Surrogate-model predictions

Pm-3m LaPd3(100) on P42/mnm ZnSb2O6(100) / surrogate r2SCAN+rVV10 (remark: this method failed a lab check: work of separation) / work of separation: 2.67 J/m^2
cubic CsCl(110)/rhombohedral KYS$_2$(10$\bar{1}$4) interface / surrogate r2SCAN+rVV10 / work of separation: 0.39 J/m^2
hexagonal Sc$_5$Ge$_3$(10$\bar{1}$0)/cubic LaH$_2$(110) interface / surrogate r2SCAN+rVV10 / work of separation: 1.59 J/m^2
P6/mmm CoSn(0001) on Fddd RuAl2(001) / surrogate r2SCAN+rVV10 (remark: this method failed a lab check: work of separation) / work of separation: 4.13 J/m^2